| crystal | space group | system | method | remark | result |
|---|---|---|---|---|---|
| Rb3Br2Cl | P-3m1 | - | ML-r2SCAN+rVV10 | - | mean electron mass 0.4 electron masses |
| a-Si-Sb-Pb-Se (22 at.% Sb, 16 at.% Pb and 12 at.% Se, balance Si) | - | - | ML-r2SCAN+rVV10 | a learned potential made the glass | density 4.9 g/cm³ |
| Cs3DyZnP2O5 | P1 | - | ML-r²SCAN | - | energy of formation -2.2 eV per atom |
| Ba2ZnCoCr2F14 | C2/c | - | ML-r2SCAN+U | - | energy of formation -3.3 eV per atom |
| Sr3SnSe4 (strontium tin selenide) | P4/mmm | (001) surface plane | ML-r2SCAN+rVV10 | - | ionization potential 4.4 eV |
| Sr2NdMoO6 (strontium neodymium molybdenum oxide) | C2/m | - | ML-r2SCAN+U | - | hole mass 6 m_e |
| Tl2HgF8 (thallium mercury fluoride) | C2/m | - | ML-r²SCAN | - | hole mass 3.1 m_e |
| Ba2PdC2 (barium palladium carbide) | P-3m1 | (10-10) surface plane | an ML model of the study of adsorption in HSE06+D4 (starting from r2SCAN+rVV10's structures) | - | adsorption energy of H by HSE06+D4 -0.3 eV |
| TcI2F2 | R-3 | - | ML-r2SCAN+rVV10 | - | hole mass 1.9 m_e |
| AgTaO3/LaSc0.5Ga0.5O3 heterojunction (substrate: K0.5Ag0.5Ta0.75Sb0.25O3(001)) | - | - | an ML model of a dielectric-dependent hybrid + SOC | this method failed a lab check | hole barrier from the first layer into the second 0.6 eV |
| Tm(0001)/NbP(001) | - | - | ML-r2SCAN+rVV10 | this method failed a lab check | work of separation 3.9 J/m² |
| Mn3Nb4V4Cr4Ge | F-43m | - | ML-r²SCAN | - | energy of formation 0.0 eV per atom |